{"compound": "Fe4RuBe", "space_group": "P4/mmm", "method": "ML-r2SCAN", "bulk modulus [GPa]": 180}